{"compound": "Ir1 Ta2 Te6", "space_group": "C2/m", "method": "ML-r²SCAN", "average linear thermal expansion coefficient at 300 K [ppm/K]": 13.3}
{"compound": "Ni1 Zn15", "space_group": "P-6m2", "method": "ML-r²SCAN", "free-carrier plasma frequency [eV]": 7.06}
{"compound": "Cr2 Fe1 Te6 Ti1", "space_group": "P2/c", "method": "ML-r²SCAN", "enthalpy of formation [eV/atom]": -0.46}
{"compound": "Ba1 F6 La1", "space_group": "P-1", "method": "ML-r²SCAN", "predicted bandgap energy [eV]": 1.22}
{"compound": "Li2 N8 Na2 Pa3 U1", "space_group": "P3m1", "method": "ML-r²SCAN", "high-frequency dielectric constant ε∞": 6.72}
{"compound": "ordered PSr0.75Ca0.25Sn", "space_group": "P4/nmm", "system": "(102) slab", "method": "ML-r²SCAN+rVV10", "γ_surf [J/m²]": 0.66}
{"compound": "Ba1 Hf1 Sb1 Sc1 Se6", "space_group": "Pc", "method": "ML-HSEsol", "static dielectric constant ε0": 26.2}
{"compound": "C1 Mn3 Mo1", "space_group": "P4/mmm", "system": "(112) slab", "method": "ML-r²SCAN+D4", "γ_surf [J/m²]": 2.20}
{"compound": "Au1 Ni1 Rh2", "space_group": "I4/mmm", "method": "ML-r²SCAN", "predicted bandgap energy [eV]": 0.00}
{"compound": "melt-quenched amorphous HfLaOxNy (Hf:La = 59:41, O:N = 94:6)", "method": "ML-r²SCAN+rVV10", "remark": "a learned potential made the glass", "formation energy relative to the pure elements [eV/atom]": -3.63}
{"compound": "Au1 Mn1 Ni2", "space_group": "P4/mmm", "method": "ML-r²SCAN", "G [GPa]": 77}
{"compound": "Ba2 Ga2 O5", "space_group": "Ima2", "method": "ML-r²SCAN", "static dielectric constant ε0": 16.2}